Crystal; Symmetry; Case; Theory; Result
hexagonal trinickel silicide (Ni3Si); P63/mmc; (0001) facet; ML-RPBE; RPBE ΔE_ads(*N) 0.36 eV
monoclinic Cu2HgS4Sn(100) slab; P21; -; ML-DFT-r2SCAN; r²SCAN ΔE_ads(S) 0.74 eV
tetragonal Hf2O7Sr3(001) slab; I4/mmm; -; ML-RPBE; RPBE ΔE_ads(*H) 1.07 eV
LuMn2O4; Imma; (110) surface; ML-BEEF-vdW, on RPBE's structures; adsorption energy ΔE_O calculated with the BEEF-vdW functional 1.11 eV